According to ML-HSE06 hybrid DFT, a (10$\bar{1}$2)-oriented surface of MnFeIrF$_{6}$ (manganese iron iridium fluoride) [No. 163] (from the bulk band edges) has an ionization energy of 6.40 eV.